orthorhombic Y3Sc3ZnCu3Ag2 (Immm) was studied in ML-DFT (r2SCAN), where its reflectance (550 nm) equals 44.1 %.

tetragonal Y4Fe8Bi6O3 (I4/mmm) was studied in ML-DFT (r2SCAN), where its reflectance (550 nm) equals 44.8 %.

orthorhombic Ca2La4Mg2P5 (Imm2) was studied in ML-r²SCAN+rVV10, where its reflectance (550 nm) equals 29.3 %.

Within ML-DFT (r2SCAN), tetragonal Sc3FeW2 (P4/mmm) is found to have a reflectance (550 nm) of 51.5 %.

orthorhombic In3Te (Imm2) was studied in ML-r²SCAN+rVV10, where its reflectance (550 nm) equals 64.7 %.

tetragonal SrInNi4W4 (P42_12) was studied in ML-DFT (r2SCAN), where its reflectance (550 nm) equals 54.1 %.

tetragonal La2BCuBi4 (P-4m2) was studied in ML-r²SCAN+rVV10, where its reflectance (550 nm) equals 50.6 %.

Within ML-r²SCAN+rVV10, monoclinic Ba8Ca8Ga8Ni7Se (P2/c) is found to have a reflectance (550 nm) of 48.6 %.